Machine-learning estimates, not calculations

hexagonal molybdenum disulfide (0001) grown on Ba3Nb2O8(0001) by surrogate r2SCAN+rVV10 => W_sep 0.29 J/m2
diplatinum silicide (100) grown on bismuth oxychloride (001) by surrogate r2SCAN+rVV10 (remark: this method failed a lab check: work of separation) => W_sep 0.43 J/m2
Y(0001) on Al-ended Ta2AlC(0001) (211 MAX structure) by surrogate r2SCAN+rVV10 (remark: this method has passed no lab check, and failed one on pairs that react) => W_sep 2.96 J/m2
tin(100)/pentatitanium trisilicide (10−10) by surrogate r2SCAN+rVV10 (remark: this method has passed no lab check, and failed one on pairs that react) => W_sep 1.97 J/m2
niobium carbide (100) grown on ZnO2H2(001) by surrogate r2SCAN+rVV10 (remark: this method failed a lab check: work of separation) => W_sep 0.97 J/m2
sodium sulfide (111) grown on RbSmO2(10-14) by surrogate r2SCAN+rVV10 => W_sep 0.5 J/m2
Nb4N5(100) grown on platinum silicide (011) by surrogate r2SCAN+rVV10 => W_sep 1.94 J/m2
titanium nitride (100) grown on V3S(110) by surrogate r2SCAN+rVV10 => W_sep 2.18 J/m2
HoMg(100) grown on Cu3Al(100) by surrogate r2SCAN+rVV10 => W_sep 2.73 J/m2
Pm-3m HfIr3(100) on I4/mmm OsAl2(001) by surrogate r2SCAN+rVV10 (remark: this method failed a lab check: work of separation) => W_sep 5.04 J/m2
Pm-3m ThRh3(110) on Fm-3m Li2Te(111) by surrogate r2SCAN+rVV10 (remark: this method failed a lab check: work of separation) => W_sep 1.78 J/m2
vanadium dihydride (110) grown on silicon carbide (110) [F-43m] by surrogate r2SCAN+rVV10 (remark: this method failed a lab check: work of separation) => W_sep 3.06 J/m2
silica(100) [I-42d] grown on Cu2SiS3(010) by surrogate r2SCAN+rVV10 => W_sep 1.69 J/m2
P63/mcm Hf5Ge3(0001) on Fm-3m PtIn2(111) by surrogate r2SCAN+rVV10 => W_sep 3.15 J/m2
osmium(0001)/lanthanum oxide (0001) by surrogate r2SCAN+rVV10 (remark: this method failed a lab check: a work of adhesion's change between two substrates) => W_sep 1.19 J/m2
lanthanum antimonide (100) grown on thorium monoselenide (100) by surrogate r2SCAN+rVV10 => W_sep 0.77 J/m2